Machine-learning estimates, not calculations

rhombohedral PtTe(0001) on top of rhombohedral Bi2Te3(0001)
functional: estimated r²SCAN+rVV10
remark: this method failed a lab check: work of separation
work of separation: 0.33 J/m²

orthorhombic Pb2OClF(010) on top of orthorhombic FeP2(101)
functional: estimated r²SCAN+rVV10
work of separation: 0.7 J/m²

cubic TiC(100) on top of cubic ZnCr2O4(100)
functional: estimated r²SCAN+rVV10
remark: this method failed a lab check: work of separation
work of separation: 1.79 J/m²

tetragonal Hf2Ge(101) on top of cubic ZrRu(100)
functional: estimated r²SCAN+rVV10
work of separation: 4.75 J/m²

P-3m1 MgBr2(0001) on P-3m1 Ge2Sb2Te5(0001)
functional: estimated r²SCAN+rVV10
work of separation: 0.21 J/m²

Pm-3m TbHg(110) on Ama2 Sr2SnS4(100)
functional: estimated r²SCAN+rVV10
remark: this method failed a lab check: work of separation
work of separation: 1.67 J/m²

Ag(111) deposited on Li2O(111) (antifluorite type)
functional: estimated r²SCAN+rVV10
remark: this method failed a lab check: a work of adhesion's change between two substrates
work of separation: 0.59 J/m²

tetragonal FePd(001) on top of cubic LuS(100)
functional: estimated r²SCAN+rVV10
work of separation: 2.62 J/m²

Ba(110) on Ta-ended Ta2B(001) (CuAl2 structure)
functional: estimated r²SCAN+rVV10
remark: this method has passed no lab check, and failed one on pairs that react
work of separation: 1.91 J/m²

Fm-3m Na2O(111) on P63/mmc MoTe2(0001)
functional: estimated r²SCAN+rVV10
work of separation: 0.27 J/m²

rhombohedral AgScO2(01-12) on top of tetragonal MgSb2O6(100)
functional: estimated r²SCAN+rVV10
work of separation: 1.01 J/m²

tetragonal FeNi(101) on top of rhombohedral Bi(0001)
functional: estimated r²SCAN+rVV10
work of separation: 1.29 J/m²